Machine-learning estimates, not calculations

Calculations on R-3m RbDyS2(11-20) on C2/m AlNbO4(001) with ML-r2SCAN+rVV10 yield an interface separation energy of 0.6 J/m2.
With ML-r2SCAN+rVV10, we obtain for Fm$\bar{3}$m ScSe (100) covered by Fm$\bar{3}$m ZrB$_{12}$ (100) an interface separation energy of 2.16 J/m2.
With ML-r2SCAN+rVV10, we obtain for P6$_{3}$/mmc K$_{3}$P (0001) covered by P6/mmm NdGa$_{2}$ (0001) (remark: this method failed a lab check: work of separation) an interface separation energy of 0.67 J/m2.
With ML-r2SCAN+rVV10, we obtain for P6$_{3}$/mmc Ti$_{3}$Al (0001) covered by P$\bar{6}$2m Pd$_{2}$Ge (11$\bar{2}$1) an interface separation energy of 3.81 J/m2.
Calculations on R$\bar{3}$ NaBiO$_{3}$ (0001) covered by R$\bar{3}$m Sr$_{3}$V$_{2}$O$_{8}$ (0001) with ML-r2SCAN+rVV10 yield an interface separation energy of 1.34 J/m2.
With ML-r2SCAN+rVV10, we obtain for Fd-3m MgCu2(111) on P3121 GeO2(01-11) (remark: this method failed a lab check: work of separation) an interface separation energy of 3.09 J/m2.
Calculations on the Cd (0001)/LaInO$_{3}$ (100) interface with ML-r2SCAN+rVV10 (remark: this method failed a lab check: a work of adhesion's change between two substrates) yield a work of interfacial separation per unit area of 0.75 J/m2.
Calculations on C2/m Pt$_{3}$Si (11$\bar{1}$) covered by Pm$\bar{3}$m PrMg (110) with ML-r2SCAN+rVV10 yield an interface separation energy of 3.51 J/m2.
Calculations on F$\bar{4}$3m GaAs (111)B covered by R$\bar{3}$m CdCl$_{2}$ (0001) with ML-r2SCAN+rVV10 yield an interface separation energy of 0.24 J/m2.
With ML-r2SCAN+rVV10, we obtain for Fm-3m Al(110) on C2/m CuAl(10-1) an interface separation energy of 2.41 J/m2.
With ML-r2SCAN+rVV10, we obtain for Fm$\bar{3}$m DyH$_{2}$ (110) covered by Pnma HfSi (001) an interface separation energy of 1.77 J/m2.
With ML-r2SCAN+rVV10, we obtain for the Sr (001)/Si-terminated W$_{5}$Si$_{3}$ (110) interface (remark: this method has passed no lab check, and failed one on pairs that react) a work of interfacial separation per unit area of 1.69 J/m2.
With ML-r2SCAN+rVV10, we obtain for P4$_{1}$2$_{1}$2 SiO$_{2}$ (101) covered by Cmcm Ca$_{3}$VN$_{3}$ (010) an interface separation energy of 2.64 J/m2.
Calculations on Fm$\bar{3}$m NaCl (100) covered by P2$_{1}$3 CoSi (100) with ML-r2SCAN+rVV10 (remark: this method failed a lab check: work of separation) yield an interface separation energy of 0.38 J/m2.
Calculations on P-3m1 Ta2C(0001) on Fm-3m Pb(100) with ML-r2SCAN+rVV10 yield an interface separation energy of 2.55 J/m2.
Calculations on P$\bar{6}$m2 TaN (10$\bar{1}$0) covered by R$\bar{3}$m PtCoO$_{2}$ (11$\bar{2}$0) with ML-r2SCAN+rVV10 yield an interface separation energy of 1.95 J/m2.
Calculations on P4/mmm TiAl (001) covered by I4/mcm CuAl$_{2}$ (101) with ML-r2SCAN+rVV10 yield an interface separation energy of 3.89 J/m2.
Calculations on the Ag (111)/rutile-type GeO$_{2}$ (100) interface with ML-r2SCAN+rVV10 (remark: this method failed a lab check: a work of adhesion's change between two substrates) yield a work of interfacial separation per unit area of 0.63 J/m2.
Calculations on C2/m HgCdO2(11-1) on F-43m BAs(100) with ML-r2SCAN+rVV10 yield an interface separation energy of 2.38 J/m2.
With ML-r2SCAN+rVV10, we obtain for Pnma ZrPtGe(001) on P-6c2 BaTiSi3O9(0001) (remark: this method failed a lab check: work of separation) an interface separation energy of 2.16 J/m2.
Calculations on P-3m1 Ta2C(0001) on P63/mmc Os(10-10) with ML-r2SCAN+rVV10 yield an interface separation energy of 6.6 J/m2.
Calculations on the CuAu (101)/VSi$_{2}$ (0001) interface with ML-r2SCAN+rVV10 (remark: this method has passed no lab check, and failed one on pairs that react) yield a work of interfacial separation per unit area of 2.91 J/m2.
Calculations on P4/mbm Ta$_{3}$B$_{2}$ (111) covered by Fd$\bar{3}$m LuIr$_{2}$ (111) with ML-r2SCAN+rVV10 yield an interface separation energy of 5.4 J/m2.
Calculations on P63/mmc VP(10-10) on P63cm YInO3(10-10) with ML-r2SCAN+rVV10 (remark: this method failed a lab check: work of separation) yield an interface separation energy of 1.41 J/m2.
With ML-r2SCAN+rVV10, we obtain for P4/mcc TaTe$_{4}$ (110) covered by Pm$\bar{3}$m ScPt (110) an interface separation energy of 1.4 J/m2.
With ML-r2SCAN+rVV10, we obtain for the Be (0001)/rutile-type SiO$_{2}$ (110) interface (remark: this method failed a lab check: a work of adhesion's change between two substrates) a work of interfacial separation per unit area of 0.77 J/m2.
Calculations on R$\bar{3}$m NiBr$_{2}$ (0001) covered by I$\bar{4}$2d CuGaS$_{2}$ (101) with ML-r2SCAN+rVV10 yield an interface separation energy of 0.25 J/m2.
With ML-r2SCAN+rVV10, we obtain for P6$_{3}$mc ZnO (0001)A covered by Pnma TiSi (001) (remark: this method failed a lab check: work of separation) an interface separation energy of 2.41 J/m2.
With ML-r2SCAN+rVV10, we obtain for R$\bar{3}$c GaF$_{3}$ (01$\bar{1}$2) covered by Fm$\bar{3}$m HfO$_{2}$ (110) an interface separation energy of 0.98 J/m2.
With ML-r2SCAN+rVV10, we obtain for Cmce Ta$_{3}$I$_{7}$ (001) covered by P3$_{1}$21 GeO$_{2}$ (10$\bar{1}$1) an interface separation energy of 0.22 J/m2.
Calculations on R$\bar{3}$c Cr$_{2}$O$_{3}$ (01$\bar{1}$2) covered by P2$_{1}$/m ZrS$_{3}$ (001) with ML-r2SCAN+rVV10 yield an interface separation energy of 0.42 J/m2.
Calculations on P6$_{3}$/mmc Ti$_{3}$Al (10$\bar{1}$0) covered by I4/mmm In (101) with ML-r2SCAN+rVV10 yield an interface separation energy of 2.66 J/m2.